Estimated by a model fitted to DFT

When YH₂ (111) on top of TiIr₃ (100) is calculated with ML-estimated r2SCAN+rVV10, the work of separation (WoS) is 3.33 J/m².
When tetragonal MoO₂ (101) on top of YSi (001) is calculated with ML-estimated r2SCAN+rVV10, the work of separation (WoS) is 2.18 J/m².
We ran ML-estimated r2SCAN+rVV10 on Fd-3m NdPt2(110) on Fm-3m PtIn2(110) and found that its work of separation (WoS) is 2.4 J/m².
We ran ML-estimated r2SCAN+rVV10 on Fd-3m ZrW2(100) on Pm-3m LiTl(100) and found that its work of separation (WoS) is 2.73 J/m².
When Cu₃Au (110) on top of ZnTe (110) is calculated with ML-estimated r2SCAN+rVV10 (remark: this method failed a lab check: work of separation), the work of separation (WoS) is 1.17 J/m².
We ran ML-estimated r2SCAN+rVV10 on ScB₁₂ (100) on top of ZnP₂ (001) (remark: this method failed a lab check: work of separation) and found that its work of separation (WoS) is 2.46 J/m².
When I41/amd YSi2(001) on Pnnm OsSb2(010) is calculated with ML-estimated r2SCAN+rVV10 (remark: this method failed a lab check: work of separation), the work of separation (WoS) is 1.73 J/m².
When cubic TaN (100) on top of Na₃OCl (100) is calculated with ML-estimated r2SCAN+rVV10 (remark: this method failed a lab check: work of separation), the work of separation (WoS) is 2.06 J/m².